Output of a DFT surrogate for known or invented materials.

When Li$_{17}$Be$_{4}$Co$_{2}$N$_{9}$ (P1) is calculated with ML-DFT (r2SCAN), the modulus of elasticity in shear is 50 GPa.
We ran ML-DFT (r2SCAN) on Cu2BeAl3 (Fd-3m) and found that its modulus of elasticity in shear is 75 GPa.
We ran ML-DFT (r2SCAN) on LaIr$_{2}$GeGa (P4/nmm) and found that its modulus of elasticity in shear is 46.8 GPa.
We ran ML-DFT (r2SCAN) on TaVMoIn (P31m) and found that its modulus of elasticity in shear is 66 GPa.